Estimates from a network trained on simulations for known or invented materials.

ML-r2SCAN with HSE06 band edges run on SnTcO4 (Cmmm), vacancy on the Tc sublattice (VTc), in the growth that favours it most (remark: further charges may be stable) finished: formation energy with Fermi level in mid gap = 5.8 eV
ML-r2SCAN with HSE06 band edges run on SnCaSr (Pnma), Li-for-Ca substitution (LiCa), in the growth that favours it most (remark: further charges may be stable) finished: formation energy with Fermi level in mid gap = 0.2 eV